Formula	Symmetry	System	Method	E_vac − E_VBM [eV]
MgO (112̄0) surface	P3m1, #156	from the bulk band edges	ML-DFT-HSE06	6.47